Surrogate-model predictions

{"compound": "film of NbB (010) (Cmcm) on GaSe (0001) (P6₃/mmc)", "method": "ML-r²SCAN+rVV10", "remark": "this method failed a lab check: work of separation", "W_sep [J m⁻²]": 1.6}
{"compound": "Pm-3m YPt3(100) on I4/mcm CoSn2(101)", "method": "ML-r²SCAN+rVV10", "W_sep [J m⁻²]": 3.18}
{"compound": "film of SrAl₄O₇ (110) (C2/c) on BaZnF₄ (110) (Cmc2₁)", "method": "ML-r²SCAN+rVV10", "W_sep [J m⁻²]": 1.44}
{"compound": "film of SrMg (111) (Pm3̄m) on Mg₂Si (111) (Fm3̄m)", "method": "ML-r²SCAN+rVV10", "remark": "this method failed a lab check: work of separation", "W_sep [J m⁻²]": 1.1}
{"compound": "film of TiB₂ (101̄2) (P6/mmm) on KSmS₂ (101̄4) (R3̄m)", "method": "ML-r²SCAN+rVV10", "remark": "this method failed a lab check: work of separation", "W_sep [J m⁻²]": 1.57}
{"compound": "film of ScGe₂ (001) (Cmcm) on BaAg₂ (011) (Imma)", "method": "ML-r²SCAN+rVV10", "W_sep [J m⁻²]": 1.37}
{"compound": "film of LiPb (112̄0) (R3̄m) on Rh₂S₃ (001) (Pbcn)", "method": "ML-r²SCAN+rVV10", "remark": "this method failed a lab check: work of separation", "W_sep [J m⁻²]": 1.55}
{"compound": "Fm-3m Ag(100) on Cmcm Pd3Te2(010)", "method": "ML-r²SCAN+rVV10", "W_sep [J m⁻²]": 1.8}
{"compound": "film of Ag₂F (011̄1) (P3̄m1) on TiB₂ (101̄2) (P6/mmm)", "method": "ML-r²SCAN+rVV10", "W_sep [J m⁻²]": 3.2}
{"compound": "film of Ni₃N (112̄1) (P6₃22) on CaMg₂N₂ (0001) (P3̄m1)", "method": "ML-r²SCAN+rVV10", "remark": "this method failed a lab check: work of separation", "W_sep [J m⁻²]": 1.56}
{"compound": "Pm-3m NdB6(111) on Fm-3m Ac(110)", "method": "ML-r²SCAN+rVV10", "W_sep [J m⁻²]": 1.61}
{"compound": "film of Ca (111) (Fm3̄m) on MnPS₃ (001) (C2/m)", "method": "ML-r²SCAN+rVV10", "remark": "this method failed a lab check: work of separation", "W_sep [J m⁻²]": 1.84}
{"compound": "film of Bi₂OS₂ (001) (P4/nmm) on MgSc₂S₄ (100) (Fd3̄m)", "method": "ML-r²SCAN+rVV10", "W_sep [J m⁻²]": 0.55}
{"compound": "Pm-3m YbHg(100) on P4132 Nb3Al2C(100)", "method": "ML-r²SCAN+rVV10", "W_sep [J m⁻²]": 2.64}
{"compound": "film of TbMg (100) (Pm3̄m) on NbSb₂ (201̄) (C2/m)", "method": "ML-r²SCAN+rVV10", "W_sep [J m⁻²]": 2.57}
{"compound": "film of SrMg (100) (Pm3̄m) on MoTe₂ (0001) (P6₃/mmc)", "method": "ML-r²SCAN+rVV10", "remark": "this method failed a lab check: work of separation", "W_sep [J m⁻²]": 0.92}
{"compound": "film of BaSb₂O₆ (101̄2) (P3̄1m) on Sr₂TiO₄ (001) (I4/mmm)", "method": "ML-r²SCAN+rVV10", "W_sep [J m⁻²]": 1.19}
{"compound": "film of ZrRh₃ (110) (Pm3̄m) on Na₂O (110) (Fm3̄m)", "method": "ML-r²SCAN+rVV10", "remark": "this method failed a lab check: work of separation", "W_sep [J m⁻²]": 2.7}
{"compound": "film of PbF₄ (001) (I4/mmm) on MgSe (100) (Fm3̄m)", "method": "ML-r²SCAN+rVV10", "W_sep [J m⁻²]": 1.05}
{"compound": "film of MoSe₂ (0001) (P6₃/mmc) on AgYTe₂ (100) (P4̄2₁m)", "method": "ML-r²SCAN+rVV10", "W_sep [J m⁻²]": 0.21}
{"compound": "SiO₂ (0001) (quartz type) covered by Au (001)", "method": "ML-r²SCAN+rVV10", "remark": "this method failed a lab check: a work of adhesion's change between two substrates", "W_sep [J m⁻²]": 0.35}
{"compound": "MnP-type NiGe (011) covered by CuPd (110)", "method": "ML-r²SCAN+rVV10", "remark": "this method has passed no lab check, and failed one on pairs that react", "W_sep [J m⁻²]": 3.06}
{"compound": "I4/mmm Na2HgO2(001) on P-421m BaS3(001)", "method": "ML-r²SCAN+rVV10", "W_sep [J m⁻²]": 0.2}
{"compound": "film of CaAg (001) (Cmcm) on TiGa₃ (112) (I4/mmm)", "method": "ML-r²SCAN+rVV10", "W_sep [J m⁻²]": 1.76}
{"compound": "film of SrZnF₄ (001) (I4₁/a) on Ge (110) (Fd3̄m)", "method": "ML-r²SCAN+rVV10", "W_sep [J m⁻²]": 0.37}
{"compound": "film of Ga₂O₃ (011̄2) (R3̄c) on CdSe (112̄0) (P6₃mc)", "method": "ML-r²SCAN+rVV10", "W_sep [J m⁻²]": 0.81}
{"compound": "film of K (100) (Im3̄m) on Ti (101̄1) (P6₃/mmc)", "method": "ML-r²SCAN+rVV10", "W_sep [J m⁻²]": 0.85}
{"compound": "film of Gd₂Sn₂O₇ (110) (Fd3̄m) on Sr₃SiO (100) (Pnma)", "method": "ML-r²SCAN+rVV10", "W_sep [J m⁻²]": 1.29}
{"compound": "film of Zr (101̄0) (P6₃/mmc) on TaN (112̄0) (P6̄m2)", "method": "ML-r²SCAN+rVV10", "W_sep [J m⁻²]": 4.96}
{"compound": "film of NdCd (111) (Pm3̄m) on Hf₂Ge (112) (I4/mcm)", "method": "ML-r²SCAN+rVV10", "W_sep [J m⁻²]": 2.93}
{"compound": "film of Mg₄Nb₂O₉ (0001) (P3̄c1) on GeSb₂Te₄ (0001) (R3̄m)", "method": "ML-r²SCAN+rVV10", "W_sep [J m⁻²]": 0.5}
{"compound": "film of LaTe (100) (Fm3̄m) on Nb₂AlC (0001) (P6₃/mmc)", "method": "ML-r²SCAN+rVV10", "W_sep [J m⁻²]": 2.09}